The numbers that follow are not calculations or measurements: all are machine-learned estimates of what the specified method would give. Some random noise has been added.

What does ML-DFT-r2SCAN give for the interface segregation energy (referenced to the dopant inside the semiconductor, negative if the best interface site attracts it) of an extra Nb atom between lattice sites at the boundary between Si(001) and a film of a-B0.9Hf0.1O1.55 (remark: an idealized interface; a learned potential made the glass)? 0.0 eV.
Estimated segregation energy for one Ge atom in place of a host Si atom at the interface of Si(001) with an overlayer of a-Sc0.6La0.4O1.5 (remark: an idealized interface; a learned potential made the glass) (ML-DFT-r2SCAN): 0.00 eV.
In the case of C occupying one Si site at the buried interface of YIn3-covered Si(110) (remark: an idealized interface), the dopant segregation energy from ML-DFT-r2SCAN is about -0.9 eV.
The table lists the ML-DFT-r2SCAN dopant segregation energy (best interface site relative to the semiconductor interior, negative if the interface is preferred) for Be on a host lattice site where VNi2 meets Ge(001) (remark: an idealized interface) as -1.07 eV.
Property: best-site segregation energy; system: an extra Nb atom between lattice sites in the interfacial region of V3Si (A15)/SiGe(001) (remark: an idealized interface); ML-DFT-r2SCAN value: -2.2 eV.
The ML-DFT-r2SCAN result for the interface segregation energy of an interface between Ru2Si (Co2Si type) and Ge(111) containing Be on the Ge sublattice (remark: an idealized interface) is -1.28 eV.
